Estimates, from a fitted model

Columns: ML-estimated fundamental gap [eV]; ML-estimated maximum zone-centre phonon frequency [cm⁻¹]; ML-estimated Debye characteristic temperature [K]
La0.86Ce0.14P3O9: 7.5 1276 412
K2CuP1.4Sb0.6O7: 2.7 1129 351
TlHo0.1Tm0.9Se2: 1.5 175 181
In0.73Ga0.27P: 1.7 350 332
TeCl3.94I0.06: 2.9 358 141
SnH5CI2.58Br0.42N2: 1.7 2857 146
Dy0.6Tb0.4N: 1.5 453 465
Eu2NaCu3S5: 1.2 335 257